Machine-learning estimates, not calculations

Task: estimate the ML-estimated r2SCAN+rVV10 result for Mg(0001)/PbSe(100) (remark: this method failed a lab check: work of separation).
Answer: ideal work of separation (W<sub>sep</sub>) 0.75 J m-2

Q: What does ML-estimated r2SCAN+rVV10 give for hexagonal C(0001)/Ca<sub>3</sub>SiO(110) (remark: this method failed a lab check: work of separation)?
A: The ideal work of separation (W<sub>sep</sub>) is 0.63 J m-2.

Task: estimate the ML-estimated r2SCAN+rVV10 result for Sr(001) on top of zircon-type ZrSiO<sub>4</sub>(101) (remark: this method failed a lab check: a work of adhesion's change between two substrates).
Answer: separation work 1.39 J m-2

Task: estimate the ML-estimated r2SCAN+rVV10 result for Hf<sub>5</sub>Al<sub>3</sub>N(10-10)/Nb<sub>3</sub>Se<sub>4</sub>(10-10).
Answer: ideal work of separation (W<sub>sep</sub>) 1.68 J m-2